| formula | symmetry | case | method | remark | result |
|---|---|---|---|---|---|
| Na23N8H | Pmn21 | (010) surface | ML-r2SCAN | - | surface formation energy 0.32 J/m2 |
| 1L PdSe2/IrO2(110) | - | - | ML-r²SCAN+rVV10 with HSE06 band edges | this method failed a lab check | Φ_Bn 1.27 eV |
| amorphous B40Co26Zr34 alloy | - | - | ML-r2SCAN | a learned potential made the glass; the modulus is about 15% above a fully relaxed glass's | Young modulus 177 GPa |
| Al8 Rh2 V1 | Immm | - | ML-r2SCAN | - | predicted E_g 0.00 eV |